Estimates from a network trained on simulations:

* CdSe1−xTex (x = 0.9375)/ZnxMg1−xTe (x = 0.125) interface, (001) orientation, at the in-plane lattice constant of CdTe: ML-HSE06 + spin-orbit coupling (remark: this method failed a lab check) electron barrier from the first layer into the second 1.0 eV